* NiAl(110) on BaO(110) (rock salt structure): ML-r²SCAN+rVV10 with HSE06 band edges electron barrier height 0.31 eV